ML-r2SCAN+rVV10 gives C7H7F2NO2Te (P-1) a predicted E_gap of 3.18 eV.